Values estimated by a neural network for materials that may not exist:

Q: What does ML-r2SCAN meta-GGA give for InAl2O5 in Cmcm, #63?
A: The elastic shear modulus is 65 GPa.

Q: What does ML-r2SCAN meta-GGA give for CaEr3Mg3ScPt4 in P-43m?
A: The elastic shear modulus is 27.0 GPa.

Task: estimate the ML-r2SCAN meta-GGA result for Fe2ZrSn in I4/mmm, #139.
Answer: elastic shear modulus 65 GPa

Task: estimate the ML-r2SCAN+rVV10 result for W3SSe5 in Cm, #8.
Answer: elastic shear modulus 37.4 GPa